README: all listed values are machine-learned estimates of what the stated method would give and should not be cited as calculations or measurements. Some random noise has been added.

The ML-predicted r²SCAN result for the dopant segregation energy (positive if the dopant prefers the semiconductor interior to every interface site) of substitutional Mg located at the Si(110)/VSi2 boundary (remark: an idealized interface) is -2.5 eV.
For an interstitial W atom at the interface of amorphous Ta0.7Ga0.3O2.2 on Si(001) (remark: an idealized interface; a learned potential made the glass), ML-predicted r²SCAN gives the segregation energy (best interface site versus semiconductor bulk, negative values favour pile-up) as about -0.1 eV.
The segregation energy (energy change on moving the dopant from inside the semiconductor to its most stable interface site) that ML-predicted r²SCAN assigns to the Er/Si(111) heterointerface hosting a single B interstitial (remark: an idealized interface) is -3.5 eV.
Turning to Ta2Si on Si(001) with N on a host lattice site at the interface (remark: an idealized interface), the ML-predicted r²SCAN interfacial segregation energy (energy at the preferred interface site, taking the semiconductor interior as zero) amounts to -2.2 eV.
Applied to an interstitial N atom at the interface of Ta on Ge(111) (remark: an idealized interface), ML-predicted r²SCAN gives the bulk-to-interface transfer energy (dopant energy at the best interface site minus that in the semiconductor) as -5.5 eV.
This section concerns N on a host lattice site at the plane of contact between Sb and Ge(001) (remark: an idealized interface), whose segregation energy (best interface site versus semiconductor bulk, negative values favour pile-up) in ML-predicted r²SCAN is about -1.4 eV.
The short answer is that the ML-predicted r²SCAN interface segregation energy (referenced to the dopant inside the semiconductor, negative if the best interface site attracts it) for the Ti_i defect placed at the Zr-on-Ge(111) interface (remark: an idealized interface) is -2.77 eV.
Turning to a single Cu interstitial located at the Si(001)/amorphous SnO2 boundary (remark: an idealized interface; a learned potential made the glass), the ML-predicted r²SCAN segregation energy (negative when the best interface site is more stable than a site inside the semiconductor) amounts to -0.56 eV.
In the case of the Sr (fcc)/Si(110) interface with the Fe interstitial (remark: an idealized interface), the interfacial segregation energy (energy at the preferred interface site, taking the semiconductor interior as zero) from ML-predicted r²SCAN is -1.8 eV.
For an interface between HfGe2 (C49) and Si(110) containing an interstitial Ag atom (remark: an idealized interface), ML-predicted r²SCAN gives the segregation energy (negative when the best interface site is more stable than a site inside the semiconductor) as about -1.92 eV.
